## ThNiSn in Pnma, neutral missing Ni atom, Ni-rich growth conditions
ML-r²SCAN results
E_f: 0.91 eV

## Fm-3m KCl(100) on F-43m SiC(100)
ML-r²SCAN+rVV10 with HSE06 band edges results
valence band discontinuity ΔEv (positive if higher in KCl): -3.35 eV

## CaMn5Cr2Sn2O16 in P21/m
ML-r²SCAN+U results
direction-averaged coefficient of linear thermal expansion (CLTE) at 300 K: 7.5 10⁻⁶/K

## Cu3Sb8S6Cl3 in Pnma
ML-r²SCAN results
hole eff. mass: 2.36 mₑ

## Ce3GeI5 in P-1
ML-r²SCAN+U results
CBM effective mass: 3.2 mₑ

## CuBe2GaTe4 in Pmn21, O interstitial
an ML model of the study of a defect (r²SCAN+rVV10, against HSE06's band edges) results
remark: further charges may be stable
mid-gap defect formation energy in the most favourable chemical-potential limit: 2.94 eV

## TbB in R-3m, (01-11) surface
ML-r²SCAN+rVV10 results
workfunction: 3.01 eV

## CaHfNi2Ga4 in Amm2
ML-r²SCAN results
plasma frequency ωp: 3.97 eV

## CoGaRhO4 in P4122
ML-HSE results
estimated band gap: 3.05 eV

## Ti0.69Sr0.21Si0.1O1.79 glass
ML-HSE results
remark: a learned potential made the glass
estimated Eg including tail states: 4.20 eV

## Pm-3m RuAl(110) on R-3m CaCN2(01-12)
ML-r²SCAN+rVV10 with HSE06 band edges results
remark: this method failed a lab check
φBn: 2.44 eV

## Ca6Y4GaH2N8 in P-1
ML-r²SCAN results
isotopically pure average lattice thermal conductivity at 300 K (r2SCAN, BTE): 4.0 W/(m K)

## Nb3Pd3S10 in C2/m
ML-r²SCAN+rVV10 results
enthalpy of formation: -0.85 eV/atom

## In0.8125Ga0.1875As–AlAs0.1875Sb0.8125 heterointerface on In0.75Al0.25As(001)
ML-HSE06 with spin–orbit coupling results
remark: this method failed a lab check
valence band discontinuity ΔEv (positive if higher in In0.8125Ga0.1875As): -0.18 eV

## V-terminated cubic perovskite-type SrVO3(001)–K(110) interface
ML-r²SCAN+rVV10 results
remark: this method failed a lab check
work of separation (WoS): 1.30 J m-2

## Rb6CaSn2O8 in Pm
ML-r²SCAN results
enthalpy of formation: -1.83 eV/atom